Q: What does ML-r2SCAN+rVV10 give for single-layer WSi2N4 in contact with In(001)?
A: The unrelaxed work of separation is 0.31 J/m².